Estimates, from a fitted model

# ML-estimated lattice thermal conductivity [W/(m K)]; ML-estimated highest zone-centre phonon frequency [cm⁻¹]
Nd0.85Fe1.2Os2.8Sb12 | 1.37 242
Sr2MnSb2 | 1.47 205
Ba0.01Eu0.99SbAg | 0.98 152
Fe2SnMo | 5.2 250
Sr0.8Ca0.2PtSi3 | 3.81 389
CaMg0.12Zn1.88Sb2 | 1.92 218
Ca4GeAs4 | 1.49 298
CaSiCd (P-62m) | 2.98 284
MnSi2 (manganese disilicide) (P6_222) | 11.5 466
PbBi1.05Sb0.95Te4 | 0.75 144
HoCu4P12 (Im-3) | 3.73 476
NiIn3 | 1.31 212
Ca3Si2Ge4 (P2_1/c) | 3.45 358
SmNiSb | 4.01 181
ScSn0.4Si0.6 | 9.8 364
Ge2RuSe | 4.40 302